A fitted model's guesses for possibly hypothetical materials (not simulated directly)

Calculations on CaLaAl₃O₇ (calcium lanthanum aluminum oxide) (Cmm2) with ML-r²SCAN yield an absolute value of the hydrostatic piezoelectric charge coefficient of 0.5 pC/N.
Calculations on SrHfSi₃O₉ (P6̄c2) with ML-r²SCAN yield an absolute value of the hydrostatic piezoelectric charge coefficient of 0.0 pC/N.
With ML-r²SCAN, we obtain for RbGaS₂ (rubidium gallium sulfide) (I4̄2d) an absolute value of the hydrostatic piezoelectric charge coefficient of 0.0 pC/N.
With ML-r²SCAN, we obtain for MgCd2S3 (I-4) an absolute value of the hydrostatic piezoelectric charge coefficient of 0.0 pC/N.
Calculations on La₂TeS₆ (P2₁2₁2₁) with ML-r²SCAN yield an absolute value of the hydrostatic piezoelectric charge coefficient of 0.1 pC/N.
With ML-r²SCAN+rVV10 and r²SCAN, we obtain for SiGe₈Te₂Se₆S (P1) an absolute value of the hydrostatic piezoelectric charge coefficient of 13.7 pC/N.
With ML-r²SCAN+rVV10 and r²SCAN, we obtain for AgGa₃As₂Te₂ (P4̄m2) an absolute value of the hydrostatic piezoelectric charge coefficient of 0.1 pC/N.
Calculations on AsP₅ (Cm) with ML-r²SCAN+rVV10 and r²SCAN yield an absolute value of the hydrostatic piezoelectric charge coefficient of 2.8 pC/N.
Calculations on RaLaFeSnO₆ (Pc) with ML-r²SCAN+U and HSE06 yield an absolute value of the hydrostatic piezoelectric charge coefficient of 1.0 pC/N.
With ML-r²SCAN, we obtain for Cd2VN3 (Cmc21) an absolute value of the hydrostatic piezoelectric charge coefficient of 2.6 pC/N.
Calculations on CrO₃ (chromium oxide) (P6₃) with ML-r²SCAN yield an absolute value of the hydrostatic piezoelectric charge coefficient of 6.9 pC/N.
With ML-r²SCAN, we obtain for Ga₅C₃N (P6₃mc) an absolute value of the hydrostatic piezoelectric charge coefficient of 1.0 pC/N.